ZnFe2O4 (zinc iron oxide) (space group I4_1/amd); ML-r2SCAN+U and HSE06; static εr 15.9
CuAu2F8 (copper gold fluoride) (space group P-1); ML-r2SCAN+U and HSE06; optical dielectric constant 2.80